Estimated by a model fitted to DFT

Fm-3m DyH2(110) on Pnma Ni2Si(001) by ML-estimated r2SCAN+rVV10 → ideal work of separation 3 J/m^2
Cmcm ZrSi(111) on P6/mmm TiB2(0001) by ML-estimated r2SCAN+rVV10 → ideal work of separation 4.3 J/m^2